{"compound": "amorphous MgO0.79N0.14", "method": "ML-r²SCAN+rVV10", "remark": "a learned potential made the glass", "formation energy [eV/atom]": -2.4}
{"compound": "amorphous In83Mg11Sn6 oxide", "method": "ML-r²SCAN+rVV10", "remark": "a learned potential made the glass", "formation energy [eV/atom]": -1.9}
{"compound": "amorphous TiO2-Al2O3-HfO2 (molar ratio 70.9:16.3:12.8)", "method": "ML-r²SCAN+rVV10", "remark": "a learned potential made the glass", "formation energy [eV/atom]": -3.3}
{"compound": "amorphous Ge0.73Si0.23Ba0.04O1.11N0.57", "method": "ML-r²SCAN+rVV10", "remark": "a learned potential made the glass", "formation energy [eV/atom]": -1.5}
{"compound": "amorphous B72Y28 oxynitride with 58% N", "method": "ML-r²SCAN+rVV10", "remark": "a learned potential made the glass", "formation energy [eV/atom]": -1.9}
{"compound": "amorphous Y56Al37Ni7 oxynitride with 72% N", "method": "ML-r²SCAN+rVV10", "remark": "a learned potential made the glass", "formation energy [eV/atom]": -2.0}
{"compound": "amorphous Zr64Nb16Cu12N8", "method": "ML-r2SCAN", "remark": "a learned potential made the glass", "formation energy [eV/atom]": -0.2}
{"compound": "amorphous As43S33Si24", "method": "ML-r²SCAN+rVV10", "remark": "a learned potential made the glass", "formation energy [eV/atom]": -0.2}
{"compound": "amorphous Te61As21Ge18", "method": "ML-r²SCAN+rVV10", "remark": "a learned potential made the glass", "formation energy [eV/atom]": 0.1}
{"compound": "amorphous C81H19 at 2.656 g/cm³", "method": "ML-r²SCAN+rVV10", "remark": "a learned potential made the glass", "formation energy [eV/atom]": 0.5}
{"compound": "amorphous Ni51Zr41B8 oxynitride with 50% N", "method": "ML-r²SCAN+rVV10", "remark": "a learned potential made the glass", "formation energy [eV/atom]": -1.8}
{"compound": "amorphous Co83Nb13Y4", "method": "ML-r2SCAN", "remark": "a learned potential made the glass", "formation energy [eV/atom]": 0.1}
{"compound": "amorphous Ge38Si20Se42", "method": "ML-r²SCAN+rVV10", "remark": "a learned potential made the glass", "formation energy [eV/atom]": -0.1}
{"compound": "amorphous Hf0.84Si0.16O1.53N0.31", "method": "ML-r²SCAN+rVV10", "remark": "a learned potential made the glass", "formation energy [eV/atom]": -3.2}
{"compound": "amorphous Ta56Ni44", "method": "ML-r2SCAN", "remark": "a learned potential made the glass", "formation energy [eV/atom]": -0.1}
{"compound": "amorphous As27Te54Se19", "method": "ML-r²SCAN+rVV10", "remark": "a learned potential made the glass", "formation energy [eV/atom]": 0.1}